{"formula": "Sr-La-Si-O-N glass (cation ratio Sr:La:Si = 36:33:31, N/(N+O) = 0.21)", "xc": "an ML model of a learned potential", "density [g/cm³]": 4.7}
{"formula": "As–Te–S glass (19 at.% As, 51 at.% Te and 30 at.% S)", "xc": "an ML model of a learned potential", "density [g/cm³]": 4.7}
{"formula": "amorphous As56Si13S31", "xc": "an ML model of a learned potential", "density [g/cm³]": 3.3}
{"formula": "Ga–As–S glass (13 at.% Ga, 9 at.% As and 78 at.% S)", "xc": "an ML model of a learned potential", "density [g/cm³]": 2.5}